Estimates from a network trained on simulations for materials that may not exist (not first-principles results)

AsSF in P21/m, missing F atom / ML-HSE (remark: further charges may be stable) / transition level ε(-/0) measured from the VBM 2.35 eV
orthorhombic Sc2W3O12, N substitutional on O / ML-r²SCAN with HSE06 band edges (remark: further charges may be stable) / transition level ε(-/0) measured from the VBM 2.58 eV